Machine-learning estimates, not calculations

Crystal & Space group & Case & Theory & Remark & Result \\
\hline
α-GaN & - & defect pair of interstitial N and Ga-site Na ($\mathrm{N_{i}}$–$\mathrm{Na_{Ga}}$) & surrogate hybrid DFT (HSE06) & - & binding energy of the complex (($\mathrm{Na_{Ga}}$–$\mathrm{N_{i}}$)$^{+}$ formed from $\mathrm{Na_{Ga}}^{0}$ + $\mathrm{N_{i}}^{+}$, energy released on pairing) 2.88 eV \\
C & Fd$\bar{3}$m, cubic & C-vacancy-assisted migration of C-site Bi, diamond-cubic, net charge 0 & surrogate DFT (r2SCAN) & - & migration barrier 10.39 eV \\
HfZrO4 & Pc & Li on Zr's site next to interstitial C, an ordered alloy & ML-predicted hybrid DFT (HSE06) & shallow levels aren't counted & (3-/2-) triple acceptor level above the valence band 3.99 eV \\
A-type La$_{2}$O$_{3}$ & - & defect pair of antisite O on the La sublattice and La-site Na ($\mathrm{O_{La}}$–$\mathrm{Na_{La}}$) & surrogate hybrid DFT (HSE06) & shallow levels aren't counted & (+/2+) double donor level above the valence band 0.77 eV \\
3C-CSi & - & defect pair of the Be interstitial and C-site Cl ($\mathrm{Be_{i}}$–$\mathrm{Cl_{C}}$) & estimated hybrid DFT (HSE06) & shallow levels aren't counted & (3+/5+) transition level above the valence band 0.44 eV \\
beta-Ga$_{2}$O$_{3}$ & - & defect pair of O-site P and Ga-site Ca ($\mathrm{P_{O}}$–$\mathrm{Ca_{Ga}}$) & surrogate hybrid DFT (HSE06) & shallow levels aren't counted & (0/2+) transition level above the valence band 2.44 eV \\
SnO & P4/nmm & Ge migration by the interstitial mechanism, tetragonal, charge 0 & ML-estimated DFT (r2SCAN) & - & migration barrier 0.85 eV \\
diamond cubic Si & Fd-3m & Ge on Si's site next to Pd on Si's site & ML-predicted hybrid DFT (HSE06) & - & binding energy of the complex (($\mathrm{Ge_{Si}}$–$\mathrm{Pd_{Si}}$)$^{0}$ formed from $\mathrm{Ge_{Si}}^{0}$ + $\mathrm{Pd_{Si}}^{0}$, energy released on pairing) 0.1 eV \\
Al2O3 & R-3c & N migration by the interstitial mechanism, corundum, charge +1 & ML-DFT (r2SCAN) & - & migration barrier 2.58 eV \\
zincblende InP & - & defect pair of an In-site vacancy and P-site O ($\mathrm{V_{In}}$–$\mathrm{O_{P}}$) & ML-hybrid DFT (HSE06) & - & binding energy of the complex (($\mathrm{O_{P}}$–$\mathrm{V_{In}}$)$^{-}$ formed from $\mathrm{O_{P}}^{+}$ + $\mathrm{V_{In}}^{2-}$, energy released on pairing) 1.75 eV \\
zincblende GaP & - & defect pair of Ga-site Zr and P-site O ($\mathrm{Zr_{Ga}}$–$\mathrm{O_{P}}$) & ML-predicted hybrid DFT (HSE06) & - & binding energy of the complex (Fermi energy at the valence band edge, energy released on pairing) 0.16 eV \\
N$_{2}$OSi$_{2}$ & Cmc2$_{1}$, orthorhombic & $\mathrm{Zr_{i}}$ diffusion, orthorhombic, net charge 0 & ML-predicted DFT (r2SCAN) & - & migration barrier 0.98 eV \\
rutile (O$_{2}$Ti) & - & defect pair of Ti-site Na and Ti-site Ge ($\mathrm{Na_{Ti}}$–$\mathrm{Ge_{Ti}}$) & ML-estimated hybrid DFT (HSE06) & - & binding energy of the complex (neutral pair from neutral constituents, energy released on pairing) 0.19 eV \\
O$_{2}$Si & P3$_{2}$21, trigonal & $\mathrm{Br_{i}}$ diffusion, α-quartz, triply positive & ML-hybrid DFT (HSE06) & - & migration barrier 0.95 eV \\
m-O$_{2}$Zr & - & defect pair of the N interstitial and Zr-site Sc ($\mathrm{N_{i}}$–$\mathrm{Sc_{Zr}}$) & surrogate hybrid DFT (HSE06) & shallow levels aren't counted & (+/2+) double donor level above the valence band 1.39 eV \\
BN & F-43m & C on B's site next to Sc on B's site & estimated hybrid DFT (HSE06) & shallow levels aren't counted & (-/+) transition level above the valence band 4.78 eV \\